Output of a DFT surrogate for known or invented materials (not first-principles results)

Compound  Symmetry  Case  Theory  Remark  Transition level above valence band (0/-1) [eV]
Br1 Cl2 Tl3  Immm  tellurium at the chlorine position (Te(Cl))  ML-HSE  further charges may be stable  0.75
Al2 Ba3 P4  C2/c  antisite aluminum on the barium sublattice (Al(Ba))  ML-DD-RSH-CAM  further charges may be stable  1.51
Mg1 N6 Si2 Sr4  Fddd  vacant magnesium site (Va(Mg))  ML-r2SCAN with HSE06 band edges  further charges may be stable  0.74
MgSnAs2  I-42d  O on As's site  ML-HSE  further charges may be stable  0.78
As1 O8 Rh1 Sr4  Cmmm  fluorine at the oxygen position (F(O))  ML-HSE  further charges may be stable  2.06
As1 In1  F-43m  boron at the arsenic position (B(As))  ML-DD-RSH-CAM  further charges may be stable  0.09
Cu1 O2 Y1  R-3m  chlorine at the oxygen position (Cl(O))  ML-HSE  further charges may be stable  2.93
S1 Se1 Si1  P-3m1  aluminum at the silicon position (Al(Si))  ML-HSE  further charges may be stable  0.45
As4 Sr3  Fdd2  carbon at the arsenic position (C(As))  ML-HSE  further charges may be stable  1.00
Cd2 Ga1 S6 Sb1  P2_1/m  antisite gallium on the cadmium sublattice (Ga(Cd))  ML-r2SCAN+rVV10 with HSE06 band edges  further charges may be stable  1.66
Al1 F6 Rh1  R-3  rhodium interstitial (Rh(i))  ML-DD-RSH-CAM  further charges may be stable  6.97
As1 Be1 P1 Sn1  I2_12_12_1  sulfur at the arsenic position (S(As))  ML-r2SCAN with HSE06 band edges  further charges may be stable  1.10
As4 S4 Si1  I-4  antisite sulfur on the arsenic sublattice (S(As))  ML-r2SCAN with HSE06 band edges  further charges may be stable  1.06
chalcopyrite ZnSnSb2  -  carbon at the antimony position (C(Sb))  ML-r2SCAN+rVV10 with HSE06 band edges  further charges may be stable  0.00
O5 Pd1 Se2  C2/c  nitrogen at the oxygen position (N(O))  ML-HSE  further charges may be stable  1.48
Hf2 S6 Ti1  C2/m  nitrogen at the sulfur position (N(S))  ML-HSE  further charges may be stable  0.00